# Surrogate-model predictions (not calculations)

Q: What does ML-r2SCAN+rVV10 give for orthorhombic Sr₃GeO(100) deposited on tetragonal AlGaAs₂(001) [zincblende (100)] (remark: this method failed a lab check)?
A: The work of interfacial separation is 1.4 J m⁻².

Task: estimate the ML-r2SCAN+rVV10 result for the TiN(001)/CuAlO₂(011̄2) (delafossite structure) interface (remark: this method failed a lab check).
Answer: work of separation (WoS) 1.1 J m⁻²

Q: What does ML-HSE06 hybrid DFT give for P_Ga in InGaP₂ [I4̄2d] (remark: further charges may be stable)?
A: The charge-state transition level (-1/0) referenced to the VBM is 1.8 eV.

Task: estimate the ML-r2SCAN with HSE06's shift result for amorphous Fe38Zr36Ti26 oxide (remark: a learned potential made the glass; this method failed a lab check).
Answer: estimated Tauc gap energy E_T 4.1 eV

Q: What does ML-r2SCAN with HSE06 band edges give for Mg5Ga2 on Ga2AsP(110) (remark: this method failed a lab check)?
A: The Schottky barrier to the conduction band is 1.1 eV.

Q: What does ML-r2SCAN meta-GGA give for the (201) surface of MoRu5 [Cm]?
A: The vacuum work function is 4.7 eV.

Q: What does ML-r2SCAN meta-GGA give for amorphous Si84Al11Sc5 oxide (remark: a learned potential made the glass)?
A: The estimated electronic band gap taking tail states into account is 4.8 eV.

Task: estimate the ML-r2SCAN+D4 result for Sn₂Te [Cmcm].
Answer: bulk modulus K 33 GPa

Task: estimate the ML-r2SCAN meta-GGA result for Ba3Ga15Cu2Rh16 [Immm].
Answer: bulk modulus K 120 GPa

Task: estimate the ML-r2SCAN+rVV10 result for a (001) slab of SbGaI₃ [P2₁/c].
Answer: surface energy γ 0.1 J m⁻²

Q: What does ML-r2SCAN meta-GGA give for amorphous Fe15B55Co23Zr7 (remark: a learned potential made the glass)?
A: The energy of formation ΔE_f is -0.1 eV atom⁻¹.

Task: estimate the ML-RPBE result for a (101̄) slab of Hf₆O₅ [C2/m].
Answer: RPBE-calculated hydrogen adsorption energy ΔE_H* -0.4 eV

Task: estimate the ML-r2SCAN+rVV10 result for a (21̄1̄2) slab of Ta₁₀Cd₂Ni₃S₂₅ [P312].
Answer: vacuum work function 5.3 eV

Task: estimate the ML-r2SCAN meta-GGA result for Vac_O⁰ in Ba₆Hf₆IrO₉ [C2/c] (under oxygen-rich conditions).
Answer: formation enthalpy 6.5 eV

Task: estimate the ML-r2SCAN meta-GGA result for PtSiO₄ [Im3̄m].
Answer: bulk modulus K 189 GPa

Task: estimate the ML-r2SCAN meta-GGA result for Al2Re9Ni [Pmmn].
Answer: r2SCAN plasma frequency 3.3 eV

Q: What does ML-r2SCAN meta-GGA give for Al₂₁Co₆W₇₃ amorphous alloy (remark: a learned potential made the glass)?
A: The energy of formation ΔE_f is 0.3 eV atom⁻¹.

Task: estimate the ML-r2SCAN+rVV10 with HSE06 band edges result for the Li(110)/CaF₂(110) (fluorite structure) interface.
Answer: Schottky barrier to the conduction band 1.9 eV

Q: What does ML-r2SCAN+rVV10 with HSE06 band edges give for Hᵢ in Cd₃BeTe₄ [P4̄3m] (growth conditions most conducive to defect formation) (remark: further charges may be stable)?
A: The midgap formation energy is 1.9 eV.

Task: estimate the ML-r2SCAN+rVV10 result for a-Ge₄Sb₇₄Te₂₂ (remark: a learned potential made the glass).
Answer: energy of formation ΔE_f 0.1 eV atom⁻¹

Q: What does ML-r2SCAN meta-GGA give for Ag₂CdSiS₄ [Pmn2₁] (300 K)?
A: The lattice thermal conductivity κ_pure of isotopically pure material is 0.7 W m-1 K-1.

Task: estimate the ML-r2SCAN meta-GGA result for NiCo [C2/m].
Answer: bulk modulus K 220 GPa

Q: What does ML-r2SCAN meta-GGA give for the (101) surface of NaSnB6 [Cmce]?
A: The ionization potential is 4.3 eV.

Task: estimate the ML-r2SCAN meta-GGA result for Mg₂₇Zr₇₃ amorphous alloy (remark: a learned potential made the glass).
Answer: energy of formation ΔE_f 0.1 eV atom⁻¹